Surrogate-model predictions

Formula; System; Theory; Stabilization energy of the pair in Si_O(+2) + F_i(-1) → Si_O–F_i(+1) [eV]
monoclinic HfO2; complex of Si in place of one O atom and a F_i interstitial; ML-predicted HSE06; 2.27